Estimated by a model fitted to DFT

- monoclinic HfO2, one Li atom in an interstitial position paired with a single W atom replacing Hf at nearest-neighbour distance: ML-estimated HSE06 binding energy (positive if they attract) (W_Hf(-1) + Li_i(-1) → W_Hf–Li_i(-2)) 1.1 eV
- wurtzite GaN (P63mc), nearest-neighbour configuration of a single Ga interstitial and substitutional Be on the Ga site: ML-estimated HSE06 binding energy of the +2 complex 4.18 eV